- Cr(110) on HfGeO4(001) (scheelite structure): ML-r²SCAN+rVV10 (remark: this method failed a lab check) work of interfacial separation per unit area 2.31 J/m2
- Cu(111) on TiO2(001) (brookite structure): ML-r²SCAN+rVV10 (remark: this method failed a lab check) work of interfacial separation per unit area 0.97 J/m2
- ruthenium(0001)/tugarinovite-structured tungsten dioxide (111) interface: ML-r²SCAN+rVV10 (remark: this method failed a lab check) work of interfacial separation per unit area 2.46 J/m2
- copper(111)/titanium disilicide (001) (C49 type) interface: ML-r²SCAN+rVV10 (remark: this method failed a lab check) work of interfacial separation per unit area 3.10 J/m2
- copper(111)/Mo-terminated tungsten carbide-structured molybdenum monocarbide (0001) interface: ML-r²SCAN+rVV10 (remark: this method failed a lab check) work of interfacial separation per unit area 3.99 J/m2
- ruthenium aluminide (110)/FeSi-structured cobalt monosilicide (110) interface: ML-r²SCAN+rVV10 (remark: this method failed a lab check) work of interfacial separation per unit area 3.78 J/m2
- AgMg(110)/lithium niobate-structured lithium tantalate (10−10) interface: ML-r²SCAN+rVV10 (remark: this method failed a lab check) work of interfacial separation per unit area 1.04 J/m2
- ruthenium aluminide (110)/zircon-structured yttrium phosphate (100) interface: ML-r²SCAN+rVV10 (remark: this method failed a lab check) work of interfacial separation per unit area 0.84 J/m2